Surrogate-model predictions for known or invented materials:

Within ML-r²SCAN, Zn<sub>2</sub>CoO<sub>3</sub> (Pnma) is found to have a mean lattice thermal conductivity with one isotope of each element at 300 K by the Boltzmann equation in r2SCAN of 19 W/(m K). Within ML-r²SCAN+rVV10, ZnNa<sub>6</sub>Te<sub>4</sub> (P6<sub>3</sub>mc) (300 K) is found to have an isotopically pure lattice thermal conductivity of 0.6 W/(m K). TlNa<sub>3</sub>F<sub>6</sub> (P2<sub>1</sub>/c) (300 K) was studied in ML-r²SCAN+rVV10, where its isotopically pure lattice thermal conductivity equals 0.9 W/(m K). Rb<sub>4</sub>K<sub>2</sub>Te<sub>2</sub>As<sub>3</sub>S<sub>4</sub> (P-1) (300 K) was studied in ML-r²SCAN, where its isotopically pure lattice thermal conductivity equals 0.4 W/(m K). Within ML-r²SCAN, Ca4InGaSb2O12 (P-1) (at 300 K) is found to have an isotopically pure lattice thermal conductivity of 5 W/(m K). BeKH<sub>3</sub> (P6<sub>3</sub>/mmc) (temperature: 300) was studied in ML-r²SCAN, where its mean lattice thermal conductivity with one isotope of each element at 300 K by the Boltzmann equation in r2SCAN equals 10 W/(m K). GdNdS<sub>2</sub>O (P6<sub>3</sub>) (300 K) was studied in ML-r²SCAN, where its isotopically pure lattice thermal conductivity equals 3 W/(m K). Al<sub>2</sub>Cd<sub>3</sub>Se<sub>6</sub> (R-3m) (temperature: 300) was studied in ML-r²SCAN+rVV10, where its mean lattice thermal conductivity with one isotope of each element at 300 K by the Boltzmann equation in r2SCAN equals 1.7 W/(m K). ScZn<sub>2</sub>O<sub>2</sub>N (Cmc2<sub>1</sub>) was studied in ML-r²SCAN, where its mean lattice thermal conductivity with one isotope of each element at 300 K by the Boltzmann equation in r2SCAN equals 19 W/(m K). AgCO<sub>2</sub>N<sub>3</sub> (Pbcm) was studied in ML-r²SCAN, where its mean lattice thermal conductivity with one isotope of each element at 300 K by the Boltzmann equation in r2SCAN equals 1.0 W/(m K). Within ML-r²SCAN, BeCdSe<sub>2</sub> (I-42d) (300 K) is found to have an isotopically pure lattice thermal conductivity of 8 W/(m K). Ti5W4O12(PO4)7 (P1) (at 300 K) was studied in ML-r²SCAN+U, where its isotopically pure lattice thermal conductivity equals 1.5 W/(m K).